Surrogate-model predictions

ML-predicted HSE06 gives a Ca(Al)-Niᵢ pair in Al1 N1 an E_bind (Ca(Al)′ + Niᵢ• -> (Ca(Al)–Niᵢ)×, energy released on pairing) of 0.95 eV.

ML-HSE06 gives W on Ge's site next to Zn on Ge's site in alpha-quartz GeO2 (P3121) an E_bind (W(Ge)•• + Zn(Ge)′ -> (W(Ge)–Zn(Ge))•, energy released on pairing) of 2.14 eV.

ML-HSE06 predicts that a complex of Ni at an interstitial site and vanadium at an interstitial site in hafnon (HfSiO₄) has an E_bind (neutral pair from neutral constituents, energy released on pairing) of 0.84 eV.

ML-estimated HSE06 gives a Ga(Zn)-Se(O) pair in O1 Zn1 an E_bind (E_F at the VBM, energy released on pairing) of -0.44 eV.